Estimates for ideal, clean interfaces

film of cubic zinc sulfide (110) on tetragonal lead titanate (100); surrogate r²SCAN+rVV10; separation work 0.73 J/m^2
film of B2 TiRe(111) on cubic strontium chloride (111); surrogate r²SCAN+rVV10 (remark: this method failed a lab check: work of separation); separation work 0.73 J/m^2